Estimates for ideal, clean interfaces

Formula	Theory	Remark	Work of separation [J/m2]
P21/m TaSe3(10-1) on P63mc GaN(0001)A	ML-r²SCAN+rVV10	this method failed a lab check: work of separation	0.84
P-3m1 Ni2In3(10-10) on Fd-3m LaRh2(110)	ML-r²SCAN+rVV10	-	2.92
tetragonal MgGeAs2(110)/cubic CdTe(110)	ML-r²SCAN+rVV10	-	0.57
P4/mbm KAlF4(001) on Pca21 HfO2(100)	ML-r²SCAN+rVV10	-	0.29
P6/mmm NbAu2(10-10) on P63/mmc MoS2(0001)	ML-r²SCAN+rVV10	this method failed a lab check: work of separation	1.74
Ni(111) on a Ti-ended 312 MAX-structured Ti3SiC2(0001) substrate	ML-r²SCAN+rVV10	this method has passed no lab check, and failed one on pairs that react	5.35
orthorhombic Y3Ge5(010)/tetragonal W2B(101)	ML-r²SCAN+rVV10	-	3.22
Rh(001) on a molybdenum disilicide-structured WSi2(110) substrate	ML-r²SCAN+rVV10	this method has passed no lab check, and failed one on pairs that react	5.27
Fm-3m TiC(100) on P4/nmm BaHfN2(001)	ML-r²SCAN+rVV10	this method failed a lab check: work of separation	1.16
La(111) on an orthorhombic perovskite-structured NaTaO3(010) substrate	ML-r²SCAN+rVV10	this method failed a lab check: a work of adhesion's change between two substrates	1.15
cubic Mo(110)/monoclinic TaAs2(20-1)	ML-r²SCAN+rVV10	-	3.48
cubic AuZn(110)/orthorhombic AuSn4(010)	ML-r²SCAN+rVV10	-	1.24